Q: What does ML-HSEsol give for Ge4S3Se (#160)?
A: The predicted Eg is 0.73 eV.

Q: What does ML-HSE06 give for cadmium bromide (CdBr2) (#58)?
A: The predicted Eg is 3.43 eV.

Task: estimate the ML-G0W0 with spin-orbit coupling result for Ba6Nb2GaH7O16 (#15).
Answer: predicted Eg 6.13 eV

Task: estimate the ML-HSE06 result for Ba3Ca4As3Lu3NiTe12 (R3).
Answer: predicted Eg 1.24 eV

Task: estimate the ML-HSE06 result for Sc8Ga3Cu12SiNi2 (#1).
Answer: predicted Eg 0.00 eV

Task: estimate the ML-HSE06 result for barium bismuth tin sulfide (BaBi4Sn4S15) (#36).
Answer: predicted Eg 1.85 eV

Task: estimate the ML-HSE06 result for potassium lithium thorium oxide (K2Li2ThO4) (#12).
Answer: predicted Eg 4.95 eV

Q: What does ML-HSE06 give for Pb14H9IN4O2 (#119)?
A: The predicted Eg is 0.63 eV.

Task: estimate the ML-GW (G0W0@r2SCAN) result for samarium hafnium sulfide (Sm2HfS5) (#62) (remark: 4f levels left out).
Answer: predicted Eg 2.33 eV

Q: What does ML-HSE06 give for BaSrMo2O8 (I-4m2)?
A: The predicted Eg is 5.52 eV.

Q: What does ML-HSE06 give for platinum nickel tin silicide (Pt2Ni2SnSi) (#99)?
A: The predicted Eg is 0.00 eV.

Q: What does ML-HSE06 give for Fr5P2I (#140)?
A: The predicted Eg is 0.61 eV.

Q: What does ML-HSE06+D3 give for tin carbide (SnC) (#186)?
A: The predicted Eg is 1.57 eV.

Q: What does ML-DD-RSH-CAM with spin-orbit coupling give for yttrium dysprosium sulfide (YDyS3) (#141) (remark: 4f levels left out)?
A: The predicted Eg is 2.32 eV.

Q: What does ML-HSE06 give for lutetium tungsten oxide (Lu2WO6) (#19)?
A: The predicted Eg is 4.99 eV.

Q: What does ML-HSE06 give for LiMgSF (Cc)?
A: The predicted Eg is 4.71 eV.

Q: What does ML-DD-r2SCANH give for Ca4SiSb4 (#14)?
A: The predicted Eg is 0.82 eV.

Task: estimate the ML-HSE06 result for Mg11CdP4N4 (#8).
Answer: predicted Eg 2.06 eV

Q: What does ML-HSE06 give for lithium lanthanum zinc carbide (LiLa8Zn7C8) (#8)?
A: The predicted Eg is 0.00 eV.

Q: What does ML-HSE06 give for barium calcium protactinium arsenide (Ba3CaPa2As6) (#12)?
A: The predicted Eg is 1.15 eV.

Task: estimate the ML-HSE06 result for C19H16N2O2 (#2).
Answer: predicted Eg 3.29 eV

Task: estimate the ML-GW (G0W0@r2SCAN) result for KMn(CO3)F (#188).
Answer: predicted Eg 6.20 eV

Task: estimate the ML-HSE06 result for YPtSiH4BrF2 (#10).
Answer: predicted Eg 1.82 eV

Task: estimate the ML-DD-RSH-CAM with spin-orbit coupling result for aluminum gallium iron oxide (Al2Ga3FeO9) (#160).
Answer: predicted Eg 5.47 eV

Q: What does ML-GW (G0W0@HSE06) give for Rb2U2VS6 (C2/m)?
A: The predicted Eg is 0.97 eV.

Task: estimate the ML-HSE06 result for MgSr3Te4 (P-4m2).
Answer: predicted Eg 2.45 eV

Q: What does ML-HSE06 give for Ta3Rh2PtAl2Sb (#119)?
A: The predicted Eg is 1.01 eV.

Task: estimate the ML-HSE06 result for gadolinium palladium zirconium oxide (Gd2PdZrO6) (#14).
Answer: predicted Eg 3.26 eV

Q: What does ML-HSE06 give for uranium lithium selenide (ULiSe) (#139)?
A: The predicted Eg is 0.00 eV.

Q: What does ML-DD-RSH-CAM with spin-orbit coupling give for beryllium cadmium zinc selenide (Be2CdZn2Se5) (#44)?
A: The predicted Eg is 3.14 eV.

Task: estimate the ML-HSE06 result for lithium gallium fluoride (Li3GaF6) (#33).
Answer: predicted Eg 9.46 eV

Task: estimate the ML-GW (G0W0@r2SCAN) result for zinc beryllium sulfide (ZnBeS2) (#122).
Answer: predicted Eg 4.80 eV